Estimates, from a fitted model

For each compound: ML-estimated room-temperature thermal conductivity [W/(m K)]; ML-estimated modulus of rigidity [GPa]; ML-estimated maximum zone-centre phonon frequency [cm⁻¹]; ML-estimated volume per atom V₀ [Å³]; ML-estimated Debye temperature [kelvin]
Cs4HgP2, 0.62 6.6 336 42.3 118
Cl5K2NPd, 0.8 7.6 826 25.7 171
H5O10P3, 2.2 15.2 2703 10.70 370
AgAlO8Y4, 1.9 62 765 13.74 457
tetragonal Sb2SiZn (#122), 12 33.1 354 27.0 280
Ag6Cl3Cs3Sb2, 0.33 8.0 220 29.7 127
Hg0.99Be0.01Te, 1.6 14.5 176 33.4 138
Cu3NbS3.67Se0.33, 3.1 25.9 435 20.4 289
Te0.46In0.54, 0.75 16.5 150 31.4 168
HgO4SnTl2, 1.2 17.3 629 18.13 169
BiRbTe2, 0.68 15.4 126 38.0 157
Bi2CaZn2, 2.1 17.6 184 27.2 186
CuGa1.39Sn0.61S4, 1.9 26.9 391 20.5 294
YBSe3, 2.0 22.6 799 22.8 243
Mn0.84Cd0.16Te, 1.8 14.6 196 28.8 166
KBr3, 0.57 4.73 238 33.5 124
triclinic HfK2O13P4 (#2), 1.9 26.5 1216 14.75 381
cubic Cu12P4S13 (#217), 1.0 16.8 499 17.65 236
HoOsSb3, 7.2 49.1 221 23.2 239
As5Be2Cd3EuLa, 1.8 35.4 432 22.0 248
Cd2Si, 7.4 33.3 208 21.9 273
CsBr0.9La0.1, 0.55 6.9 107 43.8 128
Cu12Ge4Se13, 1.1 23.0 264 20.2 236
Hg0.3Sr0.7Cl2, 0.76 12.4 251 27.1 190
Cd2Ga2Se5, 1.8 18.2 289 25.4 199
Br5Tl2, 0.39 5.6 207 34.5 103
Fe2S3, 5.1 37.9 409 15.86 376
monoclinic GdMo2NO8 (#15), 1.8 26.5 1189 14.67 300
Bi5C2N4Cl3O4, 1.1 23.1 1673 17.31 210
Al5Nd3O12, 8 102 855 11.36 631
Nb0.58Ti0.42N, 43 182 582 10.15 651
Ca3Cr2O8 (calcium chromate(V)), 2.5 37.2 863 13.00 429